Estimates for ideal, clean interfaces

* YMg(110) (Pm3̄m)/Y₆WO₁₂(011̄2) (R3̄) junction: ML-estimated r²SCAN+rVV10 (remark: this method failed a lab check: work of separation) work of separation 1.88 J/m²
* Ca₃SiO(001) (Pnma)/SnO₂(110) (P4₂/mnm) junction: ML-estimated r²SCAN+rVV10 work of separation 2.07 J/m²
* Zr₃O(101̄1) (R3̄c)/TaB(111) (Cmcm) junction: ML-estimated r²SCAN+rVV10 work of separation 3.63 J/m²
* InTe(100) (Fm3̄m)/VTc(111) (Pm3̄m) junction: ML-estimated r²SCAN+rVV10 work of separation 2.48 J/m²